Note: every value here is a machine-learned estimate of the named method's result; none was calculated or measured. Some random noise has been added.

At the surrogate DFT-HSE06 level, the association energy (neutral defects, positive means attraction) for a Sc–Mo defect pair (Sc$_{i}$–Mo$_{i}$) in diamond cubic silicon (Fd$\bar{3}$m, no. 227) is about 1.0 eV.
For H(Si)-Cd(Si) in zinc-blende Si₀.₅Ge₀.₅ (ordered alloy phase), surrogate DFT-HSE06 gives the pair binding energy (neutral defects, > 0 is attractive) as about 1.3 eV.
For the interfacial segregation energy of a substitutional In atom located at the Si(100)/VH$_2$ boundary (remark: an idealized interface), surrogate DFT-r2SCAN yields about -1.9 eV.
Within the surrogate DFT-HSE06 approximation, the binding energy (isolated defects minus complex) for neutral defects for the complex formed by silicon-site aluminum and silicon-site yttrium in zinc-blende SiGe (ordered alloy structure) takes the value about 0.3 eV.
